A fitted model's guesses for known or invented materials (not simulated directly)

ML-HSE predicts that substitutional La on the Ca site in monoclinic AgCaS3Sc (P21/m, monoclinic) (remark: further charges may be stable) has a (+1/0) defect level above the top of the valence band of 1.5 eV.

ML-r²SCAN+rVV10 with HSE06 band edges gives a WO3(001) [P4/nmm]/ZnAs(010) [Pbca] stack a valence band step from ZnAs to WO3 of -2.3 eV.

ML-r²SCAN predicts that EuNi6S8 (R-3) has a ρ(300 K) of 117 μΩ-cm.

ML-HSE gives rhombohedral Cl6InTa (R-3m, rhombohedral) an estimated E_g of 2.7 eV.

ML-r²SCAN on a learned potential's paths predicts that Mo vacancy migration in orthorhombic CoCrMo (Imma, orthorhombic) (path: the easiest) has a migration energy of 1.8 eV.

ML-RPBE predicts that tetragonal GaHf3N4(100) surface (I4/mmm, tetragonal) has an E_ad of C using RPBE of 3.0 eV.

ML-r²SCAN predicts that orthorhombic RuSSe(110) surface (Pmn21, orthorhombic) has an ionization energy of 4.9 eV.

ML-r²SCAN gives tetragonal AsCuMgSi (P4/nmm, tetragonal) a ρ(300 K) of 29 μΩ-cm.

ML-r²SCAN+rVV10 with HSE06 band edges gives an As interstitial in monoclinic Al2As2B2GaP3 (P2, monoclinic) (remark: further charges may be stable) a (+1/0) defect level above the top of the valence band of 0.7 eV.

ML-r²SCAN with HSE06's shift gives amorphous Ga0.68Zn0.22W0.1O1.54 (remark: a learned potential made the glass; this method failed a lab check) an estimated E_g (Tauc) of 3.8 eV.

an ML model of the study of a defect (r²SCAN+rVV10, against HSE06's band edges) gives interstitial S in Ga4SnSb2Te (I-42m) (remark: further charges may be stable) a mid-gap defect formation energy in the most favourable chemical-potential limit of 2.3 eV.

ML-r²SCAN gives a CuSe2/GaAs(110) stack an interfacial energy of 0.3 J m-2.

ML-r²SCAN+rVV10 with HSE06 band edges predicts that the single-layer InSe/Sb(0001) interface (remark: this method failed a lab check) has an E_c − E_F at the interface of 0.4 eV.

ML-r²SCAN gives orthorhombic BiC3Co2Cu8Ni6 (Imm2, orthorhombic) a bulk modulus B_0 of 177 GPa.

ML-r²SCAN+rVV10 with HSE06 band edges predicts that Fd-3m MgRh2O4(100) on Fm-3m KCl(100) has a valence band step from KCl to MgRh2O4 of 2.3 eV.

ML-r²SCAN gives monoclinic Al7Co8O48PdTe8(100) surface (C2, monoclinic) a surface formation energy of 1.3 J m-2.